Machine-learning estimates, not calculations

compound & case & functional & binding energy (positive if they attract) (Fermi level at the valence band's top) [eV] \\
\hline
β-Si3N4 & nearest-neighbor pair of a vacancy on the Si site and Zn at a Si site & surrogate HSE06 & 2.02 \\